Estimates, from a fitted model

Columns: ML-estimated coefficient of linear thermal expansion [10⁻⁶/K]; ML-estimated average atomic volume [Å³]; ML-estimated formation enthalpy [eV/atom]
Ce0.05Fe0.95Si2.33 9.5 12.8 -0.34
Cs3 K1 Mo2 O8 32.5 21 -2.24
manganese gold carbide Mn₃AuC 11.9 13.0 -0.15
zinc silver antimonide ZnAgSb 20.3 21 -0.07
europium hafnium oxide Eu₂Hf₂O₇ 7.1 13.3 -3.71
RbYb(WO4)2 10.2 13.5 -2.76
B1 Se1 Zr2 8.2 17.3 -1.25
sodium iron sulfide NaFe₂S₃ (P3̄m1) 21.1 21 -0.79
Ge3 Ir1 O8 5.8 9.9 -1.63
aluminum scandium nitride Al₀.₉₉Sc₀.₀₁N 3.9 10.5 -1.64
Ti₂AlC₀.₂₄N₀.₇₆ 8.4 13.1 -1.11
Nd3 O22 Sr6 Ta3 W2 8.6 14.0 -3.22
Mn₀.₉Co₀.₁ intermetallic 16.8 12.6 -0.08
As1 Ni1 Pd1 14.6 13.6 -0.37
H12 N13 S2 (C2/c) 34.5 10.1 0.16
Al1 Pd3 Si1 12.9 14.2 -0.79
Si₀.₀₃C₀.₉₇ 1.8 6.2 0.00
Ba(AuPb)₂ intermetallic 20.3 27 -0.47
Ag1 C1 In1 Mg1 S5 12.8 22 -0.57
RbN 34.5 26 -0.13
F 44.1 15.2 -0.22
TeN 27.3 19.7 0.66
In3Cu4P4 13.0 18.2 -0.19
CoW₂ intermetallic 7.3 14.0 0.04